Calculated results with some random noise added

Within approximate HSE06, interstitial fluorine beside a F_i interstitial in monoclinic ZrO2 (remark: F_i can rearrange into a lower defect) is found to have a complex binding energy with E_F at mid-gap of -0.2 eV. C at a Si site next to an extra, interstitial Co atom in silicon was studied in approximate HSE06, where its equilibrium binding energy at the valence band's top equals -0.33 eV. Within approximate HSE06, a complex of Al in place of one Si atom and substitutional B on the C sublattice in 4H-SiC is found to have a binding energy (positive if they attract) (Al_Si(-1) + B_C(-1) → Al_Si–B_C(-2)) of -0.78 eV. Within approximate HSE06, Cl at a site normally held by O next to the Hf_Al substitutional defect in alpha-Al2O3 in R-3c (remark: the host may rearrange around Cl_O–Hf_Al(-3); some electrons of Cl_O–Hf_Al(-3) may be the host's own; a lower state of Cl_O–Hf_Al(-3) may be missing; the host may rearrange around Cl_O(-1); some electrons of Hf_Al(-2) may be the host's own) is found to have a binding energy of the pair in charge state -3 of 2.01 eV.